At the ML-r²SCAN level, tetragonal Co2Ga6In9La5 [P4/mbm, #127] shows a formation energy of -0.51 eV per atom.